These calculated values have been blurred a little, so none is exact

| compound | symmetry | system | theory | remark | result |
|---|---|---|---|---|---|
| diamond | - | N on C's site next to a vacancy of C | approximate HSE06 | - | binding energy (positive if they attract) (N_C(+1) + v_C(0) → N_C–v_C(+1)) 2.01 eV |
| alpha-quartz GeO2 | P3121 | nearest-neighbour configuration of Y on the Ge sublattice and N at a site normally held by O | approximate HSE06 | N_O–Y_Ge can rearrange into a lower defect; Y_Ge can rearrange into a lower defect | pair binding energy at total charge -1 -0.3 eV |